ML estimates for real and hypothetical materials (not calculations):

compound & symmetry & theory & remark & highest phonon wavenumber at q = 0 (without LO–TO splitting) [cm⁻¹] \\
\hline
trigonal Tl$_{2}$CuCdScTe$_{4}$ & P3m1 & ML-r²SCAN+rVV10 & without LO-TO splitting & 214 \\
monoclinic Al$_{31}$Ge$_{16}$BiS$_{16}$ & P2 & ML-r2SCAN & without LO-TO splitting & 468 \\